Crystal & Symmetry & System & Functional & Result \\
\hline
monoclinic Cr1 Fe3 O16 V4 & C2/c & - & ML-r2SCAN & effective mass of a hole (m*$_h$) 12.3 m_0 \\
Sr6Rh3MnO12 & P-1 & (10-1) surface & ML-r2SCAN & ionization energy 2.34 eV \\